* Ba10Ta6Zn4O29 (Cmc21): ML-r2SCAN shifted to the HSE06 gap optical birefringence (λ → ∞) 0.023
* AlF3 (Pm-3m): ML-r2SCAN+rVV10 mean atomic volume 11 A^3/atom
* LaMg8In4 (I4/mmm): ML-r²SCAN daylight transmittance of a 10 nm film 18 %
* Ca2ZnO3 (Cmc21), for T = 300 K: ML-r²SCAN four-phonon scattering as a percentage of all scattering of heat-carrying phonons 5.2
* anticotunnite disodium sulfide: ML-r²SCAN vibrational Helmholtz energy A_vib at 298 K -21 meV/atom
* SrCaAgF5 (P4/mmm): ML-r2SCAN+U total magnetic moment per atom 0.00 μ_B/atom
* Ca3FeGe2O8 (Pmc21): ML-r2SCAN+U shifted to the HSE06 gap static index of refraction (electronic only) 1.8
* MgRhFeSn2 (I-4m2): ML-r²SCAN product of electrical resistivity ρ and carrier mean free path λ 35 ×10⁻¹⁶ Ω m²